Estimates, from a fitted model

# ML-estimated refractive index; ML-estimated static dielectric constant
Hf0.96Y0.04O1.925: 2.15, 20.1
K0.2Na0.8OH: 1.47, 7.5
TeH2O3: 1.90, 11.5
LiMg0.025Al0.05Co0.475Ni0.45O2 (R-3m): 2.48, 13.9
NH4ZnCl3: 1.62, 5.6
KGa(SiO3)2 (C2/c): 1.65, 7.1
PH4CdCl3 (P63/mmc): 1.76, 6.9
Na2H4BrNO4: 1.52, 5.1